Rough figures, taken from calculations and perturbed at random

approximate HSE06 gives the C_N-Cd_Ga complex in wurtzite GaN a transition level below conduction band (+2/-1) of 2.63 eV.